Estimates, from a fitted model

Columns: ML-estimated work function [eV]; ML-estimated average atomic volume [Å³]; ML-estimated thermal conductivity [W/mK]; ML-estimated Debye temperature [K]
Zr0.09Ti0.91C: 4.3 10.8 34.8 889
magnesium sulfide (Mg2S): 3.7 19.9 37.9 438
BaNiSeF (space group P4/nmm, no. 129): 3.5 19.8 2.01 249
ZrS1.28Se0.72: 5.3 24 6.4 249
Os0.95Ru0.05: 5.2 14.0 94 473
H10C17SF2 (space group P-1, no. 2): 5.2 10.6 3.26 270
titanium nitride (Ti6N5): 3.1 10.4 24.8 766
Zn0.9Sn1.1N2: 4.8 13.6 27.9 441
strontium magnesium arsenide (SrMg2As2) (space group P-3m1, no. 164): 3.9 25 5.7 345
iridium aluminum silicide (IrAl0.3Si0.7): 5.0 13.6 17.5 346
lanthanum praseodymium boride (La0.5Pr0.5B6) (space group Pm-3m, no. 221): 2.6 10.2 78 737
cesium cerium bromide (Cs3CeBr6): 2.9 44 0.53 118
RbTmSiS4: 4.3 25 1.25 229
Yb-Al-Ni compound Yb3Al6Ni: 3.5 19.3 20.6 339
FeCl: 4.5 19.2 3.18 215
Na7Pb2: 2.8 30 3.42 173
Cs-Rb compound Cs0.9Rb0.1: 2.0 109 15.5 42.1
Ba2SnTe2S2 (space group P21/m, no. 11): 4.5 33 0.82 167
Ca2O: 2.9 25 78 337
SnAs2Se6: 5.2 26 1.25 174
tantalum tin telluride (Ta2SnTe4): 4.4 28 1.37 171